Estimates from a network trained on simulations for materials that may not exist (not calculations).

Formula, Symmetry, System, Method, Remark, Result
amorphous Y68Ta20As12 oxide, -, -, ML-hybrid DFT (HSE06), a learned potential made the glass, predicted electronic gap counting tail states 4.91 eV
GdZnSi3, Cmmm, "neutral Gd vacancy, Gd-rich", ML-DFT (r2SCAN), -, E_f 3.38 eV
Ru/Ga2AsSb(110) metal-semiconductor junction, -, -, ML-DFT (r2SCAN), -, interface energy E_int 1.06 J/m2
amorphous Ta77Ba23 oxide, -, -, ML-r2SCAN with HSE06's shift, a learned potential made the glass; this method failed a lab check, predicted Tauc-plot optical bandgap 4.81 eV
amorphous Si33Al32Sr24Ta11 oxide, -, -, ML-r2SCAN+rVV10, a learned potential made the glass, formation energy per atom -3.18 eV atom⁻¹
(10-11) intermetallic Ta2CuGa3 surface, P6_3/mmc, -, ML-DFT (r2SCAN), -, surface energy γ 1.90 J/m2
Bi2NiZrO6, P21/c, -, ML-r2SCAN+U, -, CBM effective mass 1.06 mₑ
Mg7CoCu2Te2O14, P21/c, -, ML-r2SCAN+U, -, E_f -2.11 eV atom⁻¹
PtNbO3 (platinum niobium oxide), Im-3, -, ML-r2SCAN+U, -, compression modulus 214 GPa
Pm-3m CoAl(100) on R-3m KNdTe2(10-11), -, -, ML-r2SCAN+rVV10, this method failed a lab check, ideal work of separation 1.65 J/m2
PdAlSb (palladium aluminum antimonide), P2_1/c, -, ML-hybrid DFT (HSE06), -, predicted energy gap 0.00 eV
Ag2SO4(011) on Rb2HgTe2(001) [I4/mmm], -, -, ML-r2SCAN+rVV10, this method failed a lab check, ideal work of separation 0.65 J/m2
(100) KHgYMoO6 surface, F-43m, -, ML-DFT (r2SCAN), -, surface energy γ 0.70 J/m2
intermetallic CoRu5Ir6, P-62m, -, ML-DFT (r2SCAN), -, plasma energy ħω_p 4.71 eV
a-Hf0.5Si0.5O1.71N0.19 deposited on 1L-MoSe2, -, -, ML-r2SCAN with hybrid band edges, a learned potential made the glass; this method failed a lab check, conduction band step from MoSe2 to Hf0.5Si0.5O1.71N0.19 1.96 eV
NiSb2O4, P2_1/c, -, ML-r2SCAN+U+rVV10, -, predicted energy gap 2.51 eV
SnO2(101) covered by AgInSe2(103), -, -, ML-r2SCAN+rVV10 with HSE06 band edges, -, valence band step from SnO2 to AgInSe2 2.42 eV
Sr2HgTe3, Pnma, (101) surface, ML-DFT (r2SCAN), -, surface energy γ 0.37 J/m2
(20-1) AgAsSe surface, P2_1, -, ML-DFT (r2SCAN), -, surface energy γ 0.26 J/m2
Ti4V4Ge3Si, Pm, -, ML-DFT (r2SCAN), -, compression modulus 157 GPa
Mg4PdIn, I4/mcm, -, ML-DFT (r2SCAN), -, modulus of elasticity in shear 20.0 GPa
Ba2SiO4, I4/mmm, -, ML-r2SCAN+U and HSE06, -, static dielectric constant 18.8
Na2Th7B2H17N7, P1, -, ML-r2SCAN+rVV10, -, hole effective mass 2.48 mₑ
In12SnO20 (indium tin oxide), I23, -, ML-DFT (r2SCAN), -, static dielectric constant 14.8
K2Ag2ZrS4 (potassium silver zirconium sulfide), C222, -, ML-r2SCAN+rVV10, -, modulus of elasticity in shear 13.4 GPa
Pnma BaI2(001) on Ibam SiSe2(110), -, -, ML-r2SCAN+rVV10 with HSE06 band edges, -, valence band step from SiSe2 to BaI2 0.64 eV
Y2AlVO6 (yttrium aluminum vanadium oxide), P2_1/c, -, ML-r2SCAN0, -, static dielectric constant 16.1
intermetallic MgTbAl6, P4/nmm, -, ML-DFT (r2SCAN), -, compression modulus 76 GPa
CaCN2, R-3m, "H_i center, under the most favorable growth conditions for the defect", ML-r2SCAN with HSE06 band edges, further charges may be stable, midgap formation energy 2.17 eV
intermetallic LaCoPt4, Pm, "neutral v_Pt center, Pt-rich chemical potentials", ML-DFT (r2SCAN), -, E_f 1.18 eV
ordered In0.8Ga1.2O3, P6_3, Cl_O center, ML-DD-RSH-CAM, further charges may be stable, charge-state transition level (+/0) referenced to the VBM 4.65 eV
SrPdF4 (strontium palladium fluoride), I4/mcm, -, ML-DFT (r2SCAN), -, CBM effective mass 2.70 mₑ